In0.4375Al0.3125Ga0.25P/Al0.875Ga0.125As0.9375P0.0625 on GaP(001) was studied in ML-HSE06+SOC (remark: this method failed a lab check), where its CBO (second layer relative to the first layer) equals -0.13 eV.

KTaO₃/PbHf₀.₂₅Zr₀.₇₅O₃, (001) orientation, at the in-plane lattice constant of Sr₀.₅Pb₀.₅Sn₀.₇₅Ti₀.₂₅O₃ was studied in an ML model of a dielectric-dependent hybrid+SOC (remark: this method failed a lab check), where its VBO (first layer relative to the second layer) equals -0.89 eV.

Within ML-r²SCAN, Ra3Sc4O9 (R-3m) (remark: without LO-TO splitting) is found to have a maximum zone-center phonon frequency (no LO-TO splitting) of 697 1/cm.

CrCu₂Se₄ (2L) was studied in ML-r²SCAN+rVV10 (remark: this method failed a lab check), where its work of separation equals 0.354 J m⁻².

Au₄Hf₂LuBa (R3̄m) was studied in ML-r²SCAN, where its bulk elastic modulus equals 79 GPa.

Ni₂O₅Se (I4₁/amd) (at 300 K) was studied in ML-r²SCAN+U, where its κL (isotopically pure) equals 4.5 W/(m K).

ZnMgSrTe₃ (Cmcm) (at 300 K) was studied in ML-r²SCAN, where its κL (isotopically pure) equals 0.86 W/(m K).

Within ML-HSE06, Sn₂InS₄ (R3̄m) is found to have a predicted E_gap of 0.00 eV.

Within ML-r²SCAN, Ru₇TeZn₂ (R3m) is found to have a bulk elastic modulus of 202 GPa.

Within ML-r²SCAN+rVV10, SnAg₂BeBr₆ (P2₁) is found to have an isotopically pure average lattice thermal conductivity at 300 K (r2SCAN, BTE) of 0.278 W/(m K).

Within ML-r²SCAN, the (001) surface of Ba2PtGa7 (P-4m2) is found to have a work function of 2.02 eV.

GaCrHF (P-3m1) was studied in ML-r²SCAN+rVV10, where its bulk elastic modulus equals 51.6 GPa.